Learned estimates of DFT results for materials that may not exist.

crystal  space group  case  functional  percentage of κ_lat carried by phonon coherences
RbAgS  P63/mmc  at 300 K  ML-r²SCAN  4.4
Br4 Cs2 O2 U1  P2₁/c, No. 14  at 300 K  ML-r²SCAN+rVV10  38.7
CuZn2InS4  I-42m  at 300 K  ML-r²SCAN  1.1
Ag1 Ba3 Na1 O6  R3̄c, No. 167  at 300 K  ML-r²SCAN  7.3
Ag1 As1 O6 S1  P312, No. 149  at 300 K  ML-r²SCAN  4.8
Cr2 O8 Rb2 Sr1  R3̄m, No. 166  at 300 K  ML-r²SCAN  38.4
Cd1 Mn1 Sc4 Se8  F4̄3m, No. 216  at 300 K  ML-r²SCAN  4.8
Ba1 O2 Zn1  Cmcm, No. 63  at 300 K  ML-r²SCAN  5.5
Cu1 La4 O12 Ti2 Zn1  Cm, No. 8  at 300 K  ML-r²SCAN  26.0
Ac5 B4 N9  Pbcm, No. 57  at 300 K  ML-r²SCAN  24.2
Ag1 Co1 Se8 Y4  F4̄3m, No. 216  at 300 K  ML-r²SCAN  8.6
Cs1 Ho1 Te3 Zn1  Cmcm, No. 63  at 300 K  ML-r²SCAN+rVV10  6.4
P1 Si1  P2₁3, No. 198  at 300 K  ML-r²SCAN  0.6
Ag3AsS4  I-42m  at 300 K  ML-r²SCAN  40.0
O6 Si2 Zr1  C2/c, No. 15  at 300 K  ML-r²SCAN  4.4
Li2 N5 Ti2 V1  C2, No. 5  at 300 K  ML-r²SCAN  12.1
Hf2 Mn1 O8 Pb1  C2/m, No. 12  at 300 K  ML-r²SCAN+U  3.9
K1 Nd1 O8 S2  P1̄, No. 2  at 300 K  ML-r²SCAN  24.4
As1 Ba1 Cu1 O4  P1̄, No. 2  at 300 K  ML-r²SCAN  16.0
S3 Sr1 W1  C222₁, No. 20  at 300 K  ML-r²SCAN+U  15.0
In2 Mn1 Po3 Se1  P1, No. 1  at 300 K  ML-r²SCAN+rVV10  3.2
C₁₀H₁₂CoNO₇P  P1̄, No. 2  at 300 K  ML-r²SCAN  21.0
CH₃Cl₃Te  P2₁/c, No. 14  at 300 K  ML-r²SCAN+rVV10  28.1